Estimates, from a fitted model

# ML-estimated band gap energy [eV]; ML-estimated formation enthalpy [eV per atom]; ML-estimated low-frequency dielectric constant; ML-estimated high-frequency relative permittivity
gadolinium scandium vanadium oxide (GdSc₂VO₇), 3.19 -3.45 16.8 4.38
CsLi2Sb, 1.40 -0.64 12.7 6.2
LiAsSe₁.₉S₀.₁, 1.24 -0.65 19.8 8.6
gadolinium scandium selenide (GdScSe₃), 1.24 -2.00 22.0 8.6
Cu₂CsOSe₆, 1.60 -0.40 10.3 6.9
Mg3CrN4, 2.03 -0.84 11.4 5.7
Na6Zn3Sn7Bi2Se22, 1.70 -0.66 12.7 6.4
calcium gallium antimonide (Ca₀.₀₃Ga₀.₉₇Sb) (F-43m, #216), 0.67 -0.22 16.3 14.5
Tl0.05Li0.95YbP2S6, 1.78 -1.03 10.4 5.5
Ca₂GeTe₂Se₂ (P2₁/m, #11), 1.13 -1.22 13.5 7.0
SrLa2CuO5, 2.09 -2.99 21.8 4.67
La₃AsS₄.₉O₀.₁Br₂, 2.84 -1.92 14.1 5.5
silver tin osmium selenide (Ag₂SnOsSe₄), 0.69 -0.24 12.2 10.9
CsNa₂Sb₀.₉₇P₀.₀₃, 0.76 -0.51 17.3 7.4
sodium magnesium phosphide (NaMgP), 1.88 -0.77 12.6 6.0
SnHf₂Sb₂S₈, 1.35 -1.01 38.4 8.5
EuIn2PbS5, 1.50 -1.10 26.6 7.7
sodium yttrium selenide (NaYSe₂), 3.23 -1.95 12.3 5.3
zinc selenide (Zn₄Se₃), 1.85 -0.67 12.6 7.8
Ba₉As₄S₁₅, 2.72 -1.70 13.4 5.0
barium oxide (Ba₃O₄), 3.10 -2.59 20.1 3.94
InAsSe, 1.12 -0.40 14.9 9.7
Cu₂SiTe₂.₂₅S₀.₇₅, 1.04 -0.26 13.2 10.6
KEuN₄O₁₂, 3.28 -0.98 5.5 2.60
SiO₀.₂₈Se₁.₇₂, 2.87 -0.85 6.4 4.74
copper gallium indium telluride (CuGa₀.₇₃In₀.₂₇Te₂), 1.20 -0.35 12.1 9.7
Cu2PdSe10, 0.94 -0.11 15.4 12.8
rubidium zirconium bromide (Rb₂ZrBr₆), 3.41 -1.91 8.6 3.23
AlH₂.₂₅F₀.₇₅ (R-3c, #167), 5.79 -1.09 9.1 3.17
MgS₀.₉₇Te₀.₀₃O₄ (Pnma, #62), 7.52 -2.20 6.5 2.47
Be₀.₇Mg₁.₃AgInSe₄, 2.14 -0.84 8.7 5.6
V₄Na₂BaTe₂₀P₅, 0.49 -0.41 15.2 10.4